Estimated by a model fitted to DFT

film of NbAs(101) on SrMg2N2(0001) by ML-estimated r2SCAN+rVV10 (remark: this method failed a lab check: work of separation) -> work of interfacial separation 1.45 J/m^2
Pm-3m TmTl(111) on R-3m B6As(01-12) by ML-estimated r2SCAN+rVV10 (remark: this method failed a lab check: work of separation) -> work of interfacial separation 2.53 J/m^2
film of Te2SO7(110) on PbO(100) by ML-estimated r2SCAN+rVV10 -> work of interfacial separation 0.3 J/m^2
Bi(0001)/ZnF2(100) (rutile type) by ML-estimated r2SCAN+rVV10 (remark: this method has passed no lab check, and failed one on pairs that react) -> work of separation (WoS) 0.28 J/m^2
film of Ni2Si(101) on PtGe(001) by ML-estimated r2SCAN+rVV10 -> work of interfacial separation 2.84 J/m^2
film of hexagonal NbN(10-12) on Sr4As2O(001) by ML-estimated r2SCAN+rVV10 (remark: this method failed a lab check: work of separation) -> work of interfacial separation 1.76 J/m^2
film of SrS2(112) on ThCl4(101) by ML-estimated r2SCAN+rVV10 -> work of interfacial separation 0.71 J/m^2
film of Mg(0001) on YP(100) by ML-estimated r2SCAN+rVV10 -> work of interfacial separation 0.92 J/m^2
film of Nb3B4(001) on monoclinic HfZrO4(001) [ferroelectric hafnia (100)] by ML-estimated r2SCAN+rVV10 (remark: this method failed a lab check: work of separation) -> work of interfacial separation 2.47 J/m^2
film of Pd13Te3(111) on SrSn(010) by ML-estimated r2SCAN+rVV10 -> work of interfacial separation 2.15 J/m^2
film of SrCl2(111) on KLaS2(10-14) by ML-estimated r2SCAN+rVV10 -> work of interfacial separation 0.37 J/m^2
film of TmAu(110) on RbNdSe2(10-11) by ML-estimated r2SCAN+rVV10 (remark: this method failed a lab check: work of separation) -> work of interfacial separation 0.97 J/m^2
P63/m Nb3Te4(10-10) on P63/mmc Lu(10-10) by ML-estimated r2SCAN+rVV10 -> work of interfacial separation 2.23 J/m^2
film of δ-NbN(100) on TaNi2(001) by ML-estimated r2SCAN+rVV10 -> work of interfacial separation 3.67 J/m^2
film of TiSi(001) on SrSn2As2(0001) by ML-estimated r2SCAN+rVV10 -> work of interfacial separation 1.05 J/m^2
film of ErMg(100) on Ta2B(001) by ML-estimated r2SCAN+rVV10 -> work of interfacial separation 3.46 J/m^2
film of Ir2Si(001) on Sr3P2O8(01-15) by ML-estimated r2SCAN+rVV10 (remark: this method failed a lab check: work of separation) -> work of interfacial separation 0.92 J/m^2
film of Ni3C(10-14) on V3B4(001) by ML-estimated r2SCAN+rVV10 -> work of interfacial separation 5.26 J/m^2
film of Cu3Sn(001) on Pt(111) by ML-estimated r2SCAN+rVV10 -> work of interfacial separation 3.28 J/m^2
film of MgO2H2(0001) on hexagonal GaN(0001)A by ML-estimated r2SCAN+rVV10 -> work of interfacial separation 0.72 J/m^2
film of InGaAs2(100) [zincblende (110)] on CdSnP2(110) by ML-estimated r2SCAN+rVV10 -> work of interfacial separation 1.62 J/m^2
film of Co2MnSi(110) on Pt6Si5(001) by ML-estimated r2SCAN+rVV10 -> work of interfacial separation 3.46 J/m^2
film of tetragonal ZrO2(001) on tetragonal HfO2(001) by ML-estimated r2SCAN+rVV10 -> work of interfacial separation 2.59 J/m^2
film of Cu2SnTe3(010) on ZrS(001) by ML-estimated r2SCAN+rVV10 -> work of interfacial separation 0.49 J/m^2
film of Cd(10-10) on LaCd(110) by ML-estimated r2SCAN+rVV10 -> work of interfacial separation 1.72 J/m^2
film of YB4(100) on Pt2Te3(0001) by ML-estimated r2SCAN+rVV10 -> work of interfacial separation 1.42 J/m^2
film of Zr2InN(0001) on Ag2MoO4(111) by ML-estimated r2SCAN+rVV10 (remark: this method failed a lab check: work of separation) -> work of interfacial separation 2.83 J/m^2
film of TiAl3(001) on PdCoO2(0001) by ML-estimated r2SCAN+rVV10 -> work of interfacial separation 5.62 J/m^2
Fd-3m HfW2(100) on P-1 HfZrO4(001) [baddeleyite (001)] by ML-estimated r2SCAN+rVV10 (remark: this method failed a lab check: work of separation) -> work of interfacial separation 3 J/m^2
Pd(001)/Al2SiO5(101) (andalusite type) by ML-estimated r2SCAN+rVV10 (remark: this method failed a lab check: a work of adhesion's change between two substrates) -> work of separation (WoS) 1.03 J/m^2
film of Nb5Te4(100) on Cr2AlC(0001) by ML-estimated r2SCAN+rVV10 -> work of interfacial separation 1.56 J/m^2
Fm-3m KH(110) on Pm-3m SrTiO3(100) by ML-estimated r2SCAN+rVV10 -> work of interfacial separation 1.37 J/m^2